Co (0001)/PdCoO2 (01−11) interface
functional: ML-r2SCAN+rVV10
remark: this method failed a lab check
interface separation energy: 2.7 J m⁻²

Sn(100) on TiB(210) (FeB structure)
functional: ML-r2SCAN+rVV10
remark: this method failed a lab check
interface separation energy: 2.2 J m⁻²

Cu3Au (111)/baddeleyite-structured HfO2 (−111) interface
functional: ML-r2SCAN+rVV10
remark: this method failed a lab check
interface separation energy: 0.9 J m⁻²

Mo(110) on TaSi2(11−21) (C40 structure)
functional: ML-r2SCAN+rVV10
remark: this method failed a lab check
interface separation energy: 4.6 J m⁻²

Cu3Au (111)/YAlO3 (010) interface
functional: ML-r2SCAN+rVV10
remark: this method failed a lab check
interface separation energy: 1.7 J m⁻²

Mo (110)/TiSi (210) interface
functional: ML-r2SCAN+rVV10
remark: this method failed a lab check
interface separation energy: 4.2 J m⁻²

Re(0001) on O-ended PdCoO2(0001) (delafossite structure)
functional: ML-r2SCAN+rVV10
remark: this method failed a lab check
interface separation energy: 3.9 J m⁻²

Cd(0001) on Al2O3(0001) (corundum structure)
functional: ML-r2SCAN+rVV10
remark: this method failed a lab check
interface separation energy: 0.8 J m⁻²

La (001)/W2C (101) interface
functional: ML-r2SCAN+rVV10
remark: this method failed a lab check
interface separation energy: 3.3 J m⁻²

TiN (001)/Al-terminated V2AlC (0001) interface
functional: ML-r2SCAN+rVV10
remark: this method failed a lab check
interface separation energy: 1.6 J m⁻²

Pd(001) on Al-ended LiAlO2(101) (γ-LiAlO2 structure)
functional: ML-r2SCAN+rVV10
remark: this method failed a lab check
interface separation energy: 1.5 J m⁻²

Ce (001)/C-terminated Ti3AlC (111) interface
functional: ML-r2SCAN+rVV10
remark: this method failed a lab check
interface separation energy: 3.5 J m⁻²

Au (111)/ScPO4 (100) interface
functional: ML-r2SCAN+rVV10
remark: this method failed a lab check
interface separation energy: 0.5 J m⁻²

Zr (0001)/corundum-structured Al2O3 (11−20) interface
functional: ML-r2SCAN+rVV10
remark: this method failed a lab check
interface separation energy: 2.4 J m⁻²

Al (111)/Nb2O5 (110) interface
functional: ML-r2SCAN+rVV10
remark: this method failed a lab check
interface separation energy: 1.1 J m⁻²

Fe (110)/LiNbO3 (11−20) interface
functional: ML-r2SCAN+rVV10
remark: this method failed a lab check
interface separation energy: 1.8 J m⁻²

Hf (0001)/LaAlO3 (11−20) interface
functional: ML-r2SCAN+rVV10
remark: this method failed a lab check
interface separation energy: 2.1 J m⁻²

Co (0001)/GaN (11−20) interface
functional: ML-r2SCAN+rVV10
remark: this method failed a lab check
interface separation energy: 2.2 J m⁻²

Pt (001)/Mo2C (111) interface
functional: ML-r2SCAN+rVV10
remark: this method failed a lab check
interface separation energy: 4.4 J m⁻²

Au (001)/TiN (001) interface
functional: ML-r2SCAN+rVV10
remark: this method failed a lab check
interface separation energy: 1.8 J m⁻²

Rh (111)/V2O5 (001) interface
functional: ML-r2SCAN+rVV10
remark: this method failed a lab check
interface separation energy: 1.0 J m⁻²

Ag (001)/NbN (110) interface
functional: ML-r2SCAN+rVV10
remark: this method failed a lab check
interface separation energy: 2.1 J m⁻²

Al (111)/HfN (001) interface
functional: ML-r2SCAN+rVV10
remark: this method failed a lab check
interface separation energy: 2.0 J m⁻²

Ag (001)/GaN (11−20) interface
functional: ML-r2SCAN+rVV10
remark: this method failed a lab check
interface separation energy: 1.2 J m⁻²

Rh (111)/ZrC (110) interface
functional: ML-r2SCAN+rVV10
remark: this method failed a lab check
interface separation energy: 4.9 J m⁻²

Zn (0001)/Sr-terminated SrSnO3 (010) interface
functional: ML-r2SCAN+rVV10
remark: this method failed a lab check
interface separation energy: 0.8 J m⁻²

CuPd (110)/Ti-terminated Ti3SiC2 (0001) interface
functional: ML-r2SCAN+rVV10
remark: this method failed a lab check
interface separation energy: 4.9 J m⁻²

Bi (0001)/MoB (110) interface
functional: ML-r2SCAN+rVV10
remark: this method failed a lab check
interface separation energy: 1.2 J m⁻²

Cd (0001)/Mo2C (110) interface
functional: ML-r2SCAN+rVV10
remark: this method failed a lab check
interface separation energy: 2.4 J m⁻²

CoAl (110)/α-cristobalite-structured SiO2 (001) interface
functional: ML-r2SCAN+rVV10
remark: this method failed a lab check
interface separation energy: 2.0 J m⁻²

RuAl (110)/tungsten carbide-structured TaN (10−10) interface
functional: ML-r2SCAN+rVV10
remark: this method failed a lab check
interface separation energy: 2.9 J m⁻²

Zn (0001)/Mo-terminated MoC (0001) interface
functional: ML-r2SCAN+rVV10
remark: this method failed a lab check
interface separation energy: 3.1 J m⁻²